| Formula | Symmetry | Functional | Hole effective mass along the c axis [m0] |
|---|---|---|---|
| KLiHfCl6 | P-31c | ML-r²SCAN+rVV10 | 11 |